- Ni$_{9}$Ru$_{4}$Rh$_{3}$Au$_{4}$ (P2$_{1}$/m): ML-DFT (r2SCAN) cohesive energy with spin-orbit coupling 4.69 eV/atom
- Fm-3m LaMg3(110) on Cmc21 Si2N2O(110), fit 2: ML-r2SCAN+rVV10 shortest distance across 2.11 Å